amorphous Te0.78Ge0.14Sb0.08 | ML-r2SCAN+rVV10 (remark: a learned potential made the glass) | density: 5.60 g/cm³
amorphous Ge52S27Se21 | ML-r2SCAN+rVV10 (remark: a learned potential made the glass) | density: 4.21 g/cm³
amorphous Si0.67Zn0.33O1.67 | ML-r2SCAN+rVV10 (remark: a learned potential made the glass) | density: 2.98 g/cm³
amorphous Hf0.69Ti0.18Sr0.13O1.87 | ML-r2SCAN+rVV10 (remark: a learned potential made the glass) | density: 7.84 g/cm³
amorphous In0.67Zn0.24Si0.09O1.43 | ML-r2SCAN+rVV10 (remark: a learned potential made the glass) | density: 6.26 g/cm³
amorphous Al0.54Hf0.4La0.06O1.7 | ML-r2SCAN+rVV10 (remark: a learned potential made the glass) | density: 6.34 g/cm³
amorphous Si0.7P0.17Al0.13O2.02 | ML-r2SCAN+rVV10 (remark: a learned potential made the glass) | density: 2.29 g/cm³
amorphous W53Hf47 oxide | ML-r2SCAN+rVV10 (remark: a learned potential made the glass) | density: 6.76 g/cm³
amorphous Te0.82Si0.11Se0.07 | ML-r2SCAN+rVV10 (remark: a learned potential made the glass) | density: 5.22 g/cm³
amorphous Se0.66Te0.28Zr0.06 | ML-r2SCAN+rVV10 (remark: a learned potential made the glass) | density: 4.82 g/cm³
amorphous Si76B19Zr5 oxide | ML-r2SCAN+rVV10 (remark: a learned potential made the glass) | density: 2.27 g/cm³
amorphous zinc aluminum oxynitride (Al/(Zn+Al) = 0.35, N/(N+O) = 0.23) | ML-r2SCAN+rVV10 (remark: a learned potential made the glass) | density: 4.50 g/cm³